Machine-learning estimates, not calculations

Formula; Symmetry; Case; Method; Result
θ-Al2O3; -; Ge substituting for Al paired with interstitial N at nearest-neighbour distance; ML-HSE06; association energy for Ge_Al(+1) + N_i(+2) → Ge_Al–N_i(+3) -1.46 eV
diamond cubic Si; Fd-3m; Se at a Si site beside Ag in place of one Si atom; ML-predicted HSE06; binding energy associated with Ag_Si(0) + Se_Si(+2) → Ag_Si–Se_Si(+2) 1.24 eV
cubic diamond (C); -; interstitial Cl next to interstitial Li; ML-predicted HSE06; defect-pair binding energy for Cl_i(+1) + Li_i(+1) → Cl_i–Li_i(+2) 0.05 eV
HfZrO4; Pc; lanthanum atom occupying a zirconium site beside copper substituting for hafnium, an ordered alloy; ML-HSE06; fixed-charge binding energy for Cu_Hf(0) + La_Zr(-1) → Cu_Hf–La_Zr(-1) 1.08 eV
monoclinic HfO2; P21/c; C_i interstitial paired with a Co_i interstitial; surrogate HSE06; binding energy (positive if they attract) (C_i(+4) + Co_i(+2) → C_i–Co_i(+6)) -1.56 eV
monoclinic ZrO2; -; nearest-neighbor pair of an O_i interstitial and a Be_i interstitial; ML-HSE06; binding energy associated with Be_i(+2) + O_i(-2) → Be_i–O_i(0) 1.49 eV
4H-SiC; -; Sb occupying one Si site adjacent to Fe at a site normally held by Si; ML-HSE06; binding energy (positive if they attract) (Fermi level at the valence band's top) -0.25 eV
zinc-blende GaAs; -; single Ca atom replacing Ga and a single Be atom replacing Ga side by side; ML-predicted HSE06; binding energy (positive if they attract) (Be_Ga(-1) + Ca_Ga(-1) → Be_Ga–Ca_Ga(-2)) -0.17 eV
rhombohedral LaAlO3; -; complex of the I-on-O substitution and Na on the La sublattice at nearest-neighbour separation; ML-HSE06; neutral binding energy 6.58 eV
rutile SnO2; P42/mnm; F at an O site paired with a N atom at an interstitial site; ML-predicted HSE06; binding energy of the pair in charge state +4 -0.89 eV
bixbyite In2O3; Ia-3; fluorine on the oxygen site next to a scandium atom occupying an indium site; ML-estimated HSE06; binding energy (positive if they attract) (between neutral defects) 0.12 eV
β-Ga2O3; -; Ba at a Ga site next to F at an O site; ML-estimated HSE06; binding energy, neutral complex from neutral partners 4.01 eV
β-Si3N4; -; arsenic on the nitrogen site paired with interstitial oxygen; ML-predicted HSE06; binding energy (positive if they attract) (As_N(0) + O_i(-2) → As_N–O_i(-2)) 0.65 eV
Cu2O; Pn-3m; La on Cu's site next to interstitial K; surrogate HSE06; binding energy with pair and constituents neutral 0.16 eV
zinc-blende AlAs; -; interstitial F atom and the P_Al substitutional defect on neighbouring sites; ML-predicted HSE06; binding energy (positive if they attract) (P_Al(0) + F_i(-1) → P_Al–F_i(-1)) 0.41 eV
Si2N2O; Cmc21; V_O-Li_i complex; ML-HSE06; complex binding energy for total charge 0 2.29 eV
InGaZnO4; P2/m; Ge_In-N_O pair, an ordered alloy; estimated HSE06; neutral binding energy 1.48 eV
h-BN; -; single Mg atom replacing B with Ba at a site normally held by B as its nearest neighbour; ML-HSE06; binding energy with the Fermi level at mid-gap 0.9 eV
periclase (MgO); -; single Sb atom replacing Mg in the first coordination shell of Na at an interstitial site; estimated HSE06; binding energy for E_F pinned at the valence band's top -1.23 eV
ZB InP; -; S_P-Na_i pair; ML-HSE06; binding energy (positive if they attract) (between neutral defects) -0.36 eV
alpha-quartz SiO2; -; V_Si-Cu_i complex; ML-HSE06; association energy for v_Si(-4) + Cu_i(+1) → v_Si–Cu_i(-3) 5.4 eV
wurtzite GaN; -; complex of silicon at a gallium site and interstitial cobalt; surrogate HSE06; binding energy (positive if they attract) (Si_Ga(+1) + Co_i(+1) + 2 e⁻ → Si_Ga–Co_i(0)) -0.5 eV
tetragonal GeO2; -; O interstitial beside Sn at a Ge site; estimated HSE06; pair binding energy (Sn_Ge(0) + O_i(0) → Sn_Ge–O_i(0)) -0.12 eV
2H-MoS2; P63/mmc; Re on Mo's site next to Sc on Mo's site; surrogate HSE06; binding energy of the complex formed via Re_Mo(+1) + Sc_Mo(-1) → Re_Mo–Sc_Mo(0) 0.48 eV